Properties predicted by machine learning for possibly hypothetical materials (not simulated directly):

Formula; Space group; Case; Functional; Remark; Result
Ba2PBr; I4_1/amd; (102) slab; ML-r2SCAN meta-GGA; -; E_surf 0.38 J m-2
TaCo4Au; F-43m; -; ML-r2SCAN meta-GGA; -; formation energy -0.03 eV/atom
amorphous Si53Al47 oxynitride with 6% N; -; -; ML-r2SCAN meta-GGA; a learned potential made the glass; formation energy per atom (ΔEf) -2.85 eV/atom
In0.5Ga0.5As0.125Sb0.875/Al0.5Ga0.5Sb heterojunction, (001) orientation, at the in-plane lattice constant of InAs0.875Sb0.125; -; -; ML-HSE06 with spin–orbit coupling; this method failed a lab check; hole barrier from In0.5Ga0.5As0.125Sb0.875 into Al0.5Ga0.5Sb 0.27 eV
ordered Hf0.5Ti0.5Sb; Pmma; (011) slab; an ML model of the study of adsorption in HSE06 (starting from r2SCAN's structures); -; hydrogen adsorption energy calculated with the HSE06 hybrid functional -0.91 eV
BaMgRhZn2; P4/mmm; -; ML-r2SCAN meta-GGA; -; formation energy -0.34 eV/atom
Ba3MgO; Pm-3m; -; ML-r2SCAN meta-GGA; -; orientation-averaged linear expansion coefficient α(300 K) 17.5 ppm/K
Ba6IrPtO10; P-3m1; -; ML-DD-r2SCANH with spin-orbit coupling; -; estimated electronic band gap 2.04 eV
Tl3LaGd2Se6; C2/m; -; ML-r2SCAN+rVV10; -; estimated electronic band gap 1.62 eV
Sr2YMoO6; P21/c; -; ML-r2SCAN+U; without LO-TO splitting; maximum zone-center phonon frequency (no LO-TO splitting) 780 cm-1
Sb; R-3m; dilute Al solute; ML-r2SCAN+rVV10; -; solution energy E_sol (elemental solute reference) 0.34 eV
Cs3TaFeClO5; Pnna; (010) slab, from the bulk band edges; ML-r2SCAN meta-GGA; -; ionization energy 4.15 eV
HfMo2O5; P-31c; -; ML-r2SCAN, with HSE06's ε∞; -; total (electronic + ionic) dielectric constant 13.0
C12H20Si2; C2; temperature: 300; ML-r2SCAN+rVV10; -; average lattice thermal conductivity κL at 300 K without isotope scattering (Boltzmann transport equation, r2SCAN) 1.55 W/m·K
CuGa2Si2; C2/m; (201) slab; ML-r2SCAN meta-GGA; -; work function Φ 4.50 eV
BeAu on CdTe(001); -; -; ML-r2SCAN with HSE06 band edges; this method failed a lab check; barrier height ΦBn 0.39 eV